R-3m MoB2(10-14) on Fm-3m LiF(100) was studied in ML-r2SCAN+rVV10 with HSE06 band edges (remark: this method failed a lab check), where its Schottky barrier height for electrons equals 5.58 eV.